Calculated results with some random noise added

## MgO (Fm-3m), Na on Mg's site next to Ti on Mg's site
approximate hybrid DFT (HSE06) results
complex binding energy for neutral pair from neutral constituents (> 0 is attractive): 5.18 eV

## cubic yttrium oxide, Zr incorporated on the Y sublattice next to Si incorporated on the Y sublattice
approximate hybrid DFT (HSE06) results
(0/-1) defect level below the bottom of the conduction band: 0.68 eV

## beta-silicon carbide, B incorporated on the Si sublattice next to B incorporated on the C sublattice
approximate hybrid DFT (HSE06) results
(+1/0) defect level above the top of the valence band: -0.1 eV

## C (Fd-3m), Al on C's site next to a vacancy of C
approximate hybrid DFT (HSE06) results
(0/-1) defect level above the top of the valence band: 1.2 eV

## m-zirconia, Ti incorporated on the Zr sublattice next to N incorporated on the O sublattice
approximate hybrid DFT (HSE06) results
(+3/+2) defect level above the top of the valence band: 1.96 eV

## ZnS (F-43m), Ni migration by the vacancy mechanism, zinc-blende, on Zn's site, paired with a vacancy of Zn, charge -2, unpaired electrons: 2
approximate DFT (r2SCAN) results
energy barrier for three-dimensional migration: 1.34 eV

## alpha-alumina, interstitial O next to Ge incorporated on the Al sublattice
approximate hybrid DFT (HSE06) results
(+2/+1) defect level below the bottom of the conduction band: 7.43 eV

## gallium nitride (GaN), Si incorporated on the Ga sublattice next to Mn incorporated on the Ga sublattice
approximate hybrid DFT (HSE06) results
complex binding energy for E$_{F}$ = E$_{v}$ + E$_{g}$/2 (> 0 is attractive): 0.33 eV